Crystal	Method	Remark	Predicted Tauc band gap [eV]
amorphous Si54Y22Mg13Al11 oxynitride with 20% N	ML-r2SCAN with HSE06's shift	a learned potential made the glass; this method failed a lab check	5.25
amorphous SiAlBOxNy (Si:Al:B = 76:13:11, O:N = 49:51)	ML-r2SCAN with HSE06's shift	a learned potential made the glass; this method failed a lab check	5.11
amorphous Si17Se56S27	ML-r2SCAN with HSE06's shift	a learned potential made the glass; this method failed a lab check	1.84
amorphous Al₀.₂₂Zn₀.₁₂Se₀.₆₆	ML-r2SCAN with HSE06's shift	a learned potential made the glass; this method failed a lab check	1.86
amorphous In₀.₂₁Ge₀.₃₂Te₀.₄₇	ML-r2SCAN with HSE06's shift	a learned potential made the glass; this method failed a lab check	0.35
amorphous Ti35Si29W23Al13 oxide	ML-r2SCAN with HSE06's shift	a learned potential made the glass; this method failed a lab check	4.26
amorphous Bi₀.₅₅Ti₀.₃Hf₀.₁₅O₁.₇₂₅	ML-r2SCAN with HSE06's shift	a learned potential made the glass; this method failed a lab check	3.58
amorphous Y₀.₆₈Si₀.₁₉Al₀.₁₃O₁.₅₉₅	ML-r2SCAN with HSE06's shift	a learned potential made the glass; this method failed a lab check	5.73